Machine-learning estimates, not calculations

orthorhombic yttrium trifluoride (Pnma), interstitial beryllium (Beᵢ) diffusion, q=+2 by surrogate r²SCAN → migration barrier 1.04 eV
hexagonal boron nitride, pair made of carbon substituting for nitrogen and gallium substituting for boron by ML-predicted HSE → binding energy (positive if they attract) (Fermi level at the conduction band's bottom) -0.52 eV
4H-silicon carbide (P6₃mc), nitrogen–vacancy pair moving on the silicon sublattice, q=0 by ML-estimated HSE → migration barrier 7.12 eV
aluminum nitride, pair made of silver substituting for aluminum and hafnium substituting for aluminum by ML-HSE → binding energy (positive if they attract) (between neutral defects) 4.5 eV